## intermetallic MgY8 (space group I4/mmm)
ML-PBEsol results
shear modulus of elasticity: 20.3 GPa

## Ti3CoSeCl9 (space group P21/m)
ML-r2SCAN+U+rVV10 results
hole effective mass m_p*: 8.0 mₑ